Output of a DFT surrogate for possibly hypothetical materials

Q: What does ML-DFT (r2SCAN) give for ZnWO4 in Cm?
A: The αV/3 at 300 K is 7 ppm/°C.

Task: estimate the ML-r²SCAN+rVV10 result for the (0001) surface of Zr3Ti8GaIr12 in R-3m.
Answer: vacuum work function 4.5 eV

Task: estimate the ML-r²SCAN+rVV10 with HSE06 band edges result for I(Te) in Bi₃SbTe₆ in No. 166 (remark: further charges may be stable).
Answer: E(0/1+) - E_VBM 0.7 eV

Task: estimate the ML-r²SCAN+rVV10 result for CdY₂Te₄ in No. 10 (T = 300 K).
Answer: lattice thermal conductivity κ_pure of isotopically pure material 1.5 W m-1 K-1

Q: What does ML-hybrid DFT (HSE06) give for Ca5Po2Ge2C3 in P21/c?
A: The estimated VBM–CBM gap is 0.8 eV.

Task: estimate the ML-RPBE result for the (100) facet of PrPd₂In in No. 225.
Answer: E_ads(H) from RPBE -0.2 eV

Q: What does ML-DFT (r2SCAN) give for amorphous La₂₇.₂Mg₁₆O₅₆.₈ (remark: a learned potential made the glass)?
A: The static dielectric constant ε0 is 22.

Task: estimate the ML-hybrid DFT (HSE06) result for AgAuO2 in Cmcm.
Answer: estimated VBM–CBM gap 1.6 eV